CsRb5BaSi8O20 (Pm); ML-r2SCAN + spin-orbit coupling; valence-band spin-splitting constant: 0.0648 eV Å